Throughout this document, values are a machine-learned model's estimates of what the named functional would produce, not calculations or measurements. Some random noise has been added.

Our ML-predicted HSE06 estimate of the pair binding energy (energy of the isolated neutral defects minus that of the neutral pair) for a single Mo interstitial paired with Ni on the Al sublattice at nearest-neighbour distance in Al2O3 (C2/m) is 3.8 eV.
Method: ML-predicted HSE06; property: neutral-pair binding energy (positive when the pair is more stable than its separate neutral parts); structure: Cu substituting for Al adjacent to the Cl-on-As substitution in zinc-blende AlAs; value: 2.70 eV.
For the binding energy of a complex of a single Fe atom replacing Al and a vacant O site at nearest-neighbour separation in Al2O3 (C2/m) (remark: all defects neutral), ML-predicted HSE06 yields 1.1 eV.
If you need the neutral complex binding energy for HfO2 (P21/c) containing P substituting for O and substitutional Al on the Hf site as nearest neighbours, ML-predicted HSE06 gives about 3.1 eV.
The table lists the ML-predicted HSE06 pair stabilization energy (energy saved by combining two neutral defects into a neutral complex) for Sr occupying one C site with the Ag interstitial as its nearest neighbour in C (Fd-3m) as about 4.9 eV.
Density functional theory with ML-predicted HSE06 puts the pair binding energy (energy of the isolated neutral defects minus that of the neutral pair) for the nearest-neighbour pair of a single O vacancy and an extra Hf atom between lattice sites in Ga2O3 (C2/m) at 0.7 eV.
We report the ML-predicted HSE06 binding energy (energy released when two neutral defects form a neutral pair) for a defect pair in SiC (P63mc) with a single Si vacancy next to one Cr atom in place of a host Si atom as 1.5 eV.
